Q: What does ML-r2SCAN+rVV10 with HSE06 band edges give for Fm-3m PrH2(110) on R-3m KYS2(10-11) (remark: this method failed a lab check; 4f levels left out)?
A: The Ec − EF at the interface is 0.07 eV.

Task: estimate the ML-r2SCAN meta-GGA result for HfTiC in Pmmn.
Answer: bulk modulus B0 148 GPa

Task: estimate the ML-r2SCAN+rVV10 with HSE06 band edges result for the interface between CuPd(110) and β-YF3-type YF3(111).
Answer: Ec − EF at the interface 4.59 eV

Task: estimate the ML-r2SCAN meta-GGA result for the (100) surface plane of V5Te3 in I4/mcm.
Answer: work function Φ 4.19 eV

Task: estimate the ML-r2SCAN+rVV10 result for I41md NbAs(001) grown on Cmc21 Gd3GaO6(110) (remark: this method failed a lab check).
Answer: work of separation per unit area 1.90 J/m2

Task: estimate the ML-r2SCAN+rVV10 result for Ga4Sn3O12 in P-1.
Answer: valence-band hole effective mass 7.9 m_e

Q: What does ML-r2SCAN+rVV10 give for the interface between Tl(0001) and bismite-type Bi2O3(010) (remark: this method failed a lab check)?
A: The interface separation energy is 0.40 J/m2.

Task: estimate the ML-r2SCAN meta-GGA result for Hf on O-terminated diamond(111).
Answer: interfacial energy γ -6.88 J/m2